# Neural-network predictions (not simulated directly)

Task: estimate the ML model of a dielectric-dependent hybrid + spin-orbit coupling result for β-Al0.75In0.25GaO3/β-Al0.5In0.5GaO3 on β-Al0.5Ga1.5O3(−201) (remark: this method failed a lab check).
Answer: ΔE_c (β-Al0.5In0.5GaO3 relative to β-Al0.75In0.25GaO3) -0.45 eV

Task: estimate the ML-r2SCAN+rVV10 result for BaPd2In in Pnma.
Answer: bulk modulus B_0 63 GPa

Task: estimate the ML-r2SCAN+rVV10 result for bilayer MoNCl3 (remark: this method failed a lab check).
Answer: interfacial work of separation 0.161 J/m²

Q: What does ML-HSE06 give for AgLi2NbSe4 in I-42m?
A: The estimated bandgap is 2.21 eV.